Rough figures, taken from calculations and perturbed at random

{"compound": "monoclinic ZrO2", "system": "nearest-neighbor pair of a H_i interstitial and a Mg_Zr substitution", "method": "approximate HSE06", "fixed-charge binding energy (q = -3) [eV]": 0.24}
{"compound": "HfO2", "system": "interstitial In atoms in charge state +1, polar orthorhombic", "method": "approximate HSE06", "kinetic barrier to long-range diffusion (along [0 0 1]) [eV]": 2}
{"compound": "zinc-blende AlAs", "system": "interstitial Ar, q = 0", "method": "approximate r2SCAN", "rate-limiting migration barrier (in all three dimensions) [eV]": 0.83}
{"compound": "4H-SiC", "system": "first-neighbour pair formed by Sc substituting for Si and the Al_Si substitutional defect", "method": "approximate HSE06", "binding energy (positive if they attract) (between neutral defects) [eV]": 0.71}
{"compound": "wurtzite GaN", "system": "In replacing a Ga atom paired with a vacancy on the Ga site", "method": "approximate HSE06", "remark": "In_Ga–v_Ga(+1) can rearrange into a lower defect; In_Ga–v_Ga can rearrange into a lower defect", "energy of the +1/0 transition above the valence band top [eV]": 0.27}
{"compound": "silicon", "system": "N_Si-C_i complex", "method": "approximate HSE06", "+1/0 level relative to the VBM [eV]": 0.57}
{"compound": "theta-Al2O3", "system": "Al vacancy and a single H interstitial on neighbouring sites", "method": "approximate HSE06", "remark": "v_Al(-3) may not be converged", "energy lowering upon pairing, v_Al(-3) + H_i(+1) → v_Al–H_i(-2) [eV]": 3.5}
{"compound": "wurtzite AlN", "space_group": "P63mc", "system": "substitutional lithium on the aluminum sublattice beside a hafnium atom occupying an aluminum site", "method": "approximate HSE06", "remark": "at or just beyond a band edge in HSE06", "-1/-2 level, VBM-referenced [eV]": 6.18}
{"compound": "GaSb", "space_group": "F-43m", "system": "interstitial Br in the +1 charge state, zinc-blende", "method": "approximate r2SCAN", "remark": "The final single points moved r2SCAN's barrier by -0.14 eV, so it depends on the k-points, or on which electronic state a run finds", "rate-limiting migration barrier (in all three dimensions) [eV]": 1.18}
{"compound": "HfZrO4", "space_group": "Pc", "system": "first-neighbour pair formed by F on the O sublattice and a single Ti atom replacing Hf, an ordered alloy", "method": "approximate HSE06", "binding energy (positive if they attract) (F_O(+1) + Ti_Hf(-1) → F_O–Ti_Hf(0)) [eV]": 0.45}
{"compound": "bixbyite Sc2O3", "system": "complex of F at an O site and F on the O site", "method": "approximate HSE06", "+2/0 thermodynamic level (from VBM) [eV]": 5.02}
{"compound": "monoclinic Ga2O3", "system": "Mg on the Ga site beside Ca at a Ga site", "method": "approximate HSE06", "association energy for Ca_Ga(-1) + Mg_Ga(-1) → Ca_Ga–Mg_Ga(-2) [eV]": -1.09}